C4H6MnO6(012) surface (P2_12_12_1), from the bulk band edges by ML-HSE → IP 6.64 eV
Cu2FeGeS4 (I-42m), (101) surface, from the bulk band edges by ML-HSE → IP 6.25 eV
K2CuNbO4(011) surface (Fddd), from the bulk band edges by ML-r2SCAN+rVV10 → IP 3.38 eV
Cu2CaSiS4(001) surface (I-42m), from the bulk band edges by ML-r²SCAN → IP 5.15 eV